| Crystal | Symmetry | Method | m_h* [m0] |
|---|---|---|---|
| ordered Rb0.5Li0.5OsO4 | C2/m | ML-r²SCAN | 18.3 |